monolayer GaS contacted by Pd(111) by ML-r²SCAN+rVV10 with HSE06 band edges (remark: this method failed a lab check) => n-type Schottky barrier height 1.2 eV